Predictions of a model fitted to DFT for possibly hypothetical materials.

[ML-r2SCAN+rVV10] Tl(0001) on S-ended Ti2SC(0001) (211 MAX structure) (remark: this method failed a lab check): work of separation = 1.13 J/m²
[ML-r2SCAN with HSE06 band edges] Al6 Fe2 Hg3 Se9 in I-42m, #121, Se_Hg (remark: further charges may be stable): transition level above valence band (0/-1) = 0.99 eV
[ML-DFT (r2SCAN)] rubidium hexafluorogermanate in Fm-3m, #225, neutral v_Rb, Rb-rich: defect formation energy = 8.49 eV
[ML-r2SCAN, quasi-harmonic to first order] cadmium gallium sulfide in I-4, #82: mean linear thermal expansion at 300 K by r2SCAN = 7.6 10⁻⁶/K